Estimated by a model fitted to DFT

formula & method & remark & W_sep [J/m2] \\
\hline
MnSe(100) [Fm-3m] covered by Cu(100) [Fm-3m] & ML-r2SCAN+rVV10 & this method failed a lab check: work of separation & 1.37 \\
HfO2(110) [Pca21] covered by RbI(110) [Fm-3m] & ML-r2SCAN+rVV10 & - & 0.74 \\
GeTe(100) [Fm-3m] covered by NbAs(001) [I41md] & ML-r2SCAN+rVV10 & this method failed a lab check: work of separation & 3.17 \\
P63/mmc Ti(10-11) on P63/mmc MgMoN2(0001) & ML-r2SCAN+rVV10 & this method failed a lab check: work of separation & 3.63 \\